## monoclinic Ac2NSI (C2/m, #12)
ML-HSE results
estimated electronic band gap: 2.50 eV

## triclinic Si20BiSb3H20O8F4 (P-1, #2)
ML-r2SCAN+rVV10 results
estimated electronic band gap: 2.07 eV

## ScHf2Ni3 (P4/mmm)
ML-r²SCAN results
estimated electronic band gap: 0.00 eV

## SrCl2(111) (Fm-3m)/Si(110) (Fd-3m) interface
ML-r2SCAN+rVV10 results
remark: this method failed a lab check
work per unit area to separate the interface into two free surfaces: 0.41 J m⁻²

## CaAg contact to SiGe(001)
ML-r²SCAN results
areal energy density of the interface: -0.31 J m⁻²

## cubic NaSi3TiSe4 (P-43m, #215)
ML-HSE results
formation energy from the elements: -0.62 eV atom⁻¹

## melt-quenched amorphous As0.41Bi0.4Ba0.19
ML-r2SCAN with HSE06's shift results
remark: a learned potential made the glass; this method failed a lab check
estimated E_g (Tauc): 1.01 eV

## 2L-LaGeI
ML-r2SCAN+rVV10 results
remark: this method failed a lab check
energy per unit area required to separate the layers: 0.230 J m⁻²

## AlB3C3 (Pm-3n)
ML-r²SCAN results
shear modulus: 73 GPa

## rhombohedral Ca6Mg3CrP3N5 (R3, #146)
ML-r²SCAN results
remark: without LO-TO splitting
ω_max(Γ): 697 cm⁻¹

## cubic Mg11Rh2 (I-43m, #217)
ML-r²SCAN results
estimated electronic band gap: 0.00 eV

## monoclinic KAgPH3C2Cl2 (C2, #5)
ML-r2SCAN+rVV10 results
hole eff. mass: 1.45 m0